Estimated by a model fitted to DFT

Calculations on B incorporated on the Ga sublattice next to Be incorporated on the Ga sublattice in zinc-blende GaAs with ML-estimated DFT-HSE06 yield a pairing energy (positive if bound) for neutral pair from neutral constituents of -0.07 eV. With estimated DFT-HSE06, we obtain for Pt incorporated on the Ge sublattice next to Sn incorporated on the Ge sublattice in zinc-blende SiGe (alloy with ordered site occupancy) a pairing energy (positive if bound) for neutral pair from neutral constituents of 0.14 eV. Calculations on As interstitial migration in TiO2 (I41/amd) (anatase, +1 charge state) with ML-DFT-r2SCAN yield a migration barrier of 1.18 eV. Calculations on migration of the Cr_Rh–V_Rh pair in Rh (Fm-3m) (fcc) with ML-predicted DFT-r2SCAN yield a migration barrier of 1.67 eV. Calculations on interstitial Cl next to interstitial Cu in c-Si with surrogate DFT-HSE06 (remark: shallow levels aren't counted) yield a double donor level (+1/+2) above Ev of 0.47 eV. With surrogate DFT-HSE06, we obtain for Cd incorporated on the Si sublattice next to P incorporated on the Si sublattice in quartz (SiO2) (P3221) a pairing energy (positive if bound) for Cd_Si′′ + P_Si^{•} -> (Cd_Si–P_Si)′ of 2.48 eV. With surrogate DFT-HSE06, we obtain for Ca on W's site next to Mo on W's site in 2H-WSe2 (P63/mmc) a pairing energy (positive if bound) for Ca_W^{×} + Mo_W^{×} -> (Ca_W–Mo_W)^{×} of 0.1 eV. Calculations on Mg migration by the vacancy mechanism in C (Fd-3m) (diamond-cubic, on C's site, paired with a vacancy of C, charge -2) with surrogate DFT-HSE06 yield a migration barrier of 8.18 eV. With ML-predicted DFT-HSE06, we obtain for O on N's site next to O on N's site in wurtzite AlN (P63mc) (remark: shallow levels aren't counted) a transition level (0/+2) above Ev of 4.26 eV. With ML-DFT-HSE06, we obtain for In incorporated on the Al sublattice next to Li incorporated on the Al sublattice in α-Al2O3 (R-3c) a pairing energy (positive if bound) for neutral pair from neutral constituents of 0.31 eV. With estimated DFT-HSE06, we obtain for Y on Sc's site next to Y on Sc's site in cubic Sc2O3 (Ia-3) a pairing energy (positive if bound) for Y_Sc^{×} + Y_Sc^{•} -> (Y_Sc–Y_Sc)^{•} of 0.11 eV. With ML-estimated DFT-r2SCAN, we obtain for Au migration by the interstitial mechanism in YOF (R-3m) (rhombohedral, charge -1) a migration barrier of 1.42 eV.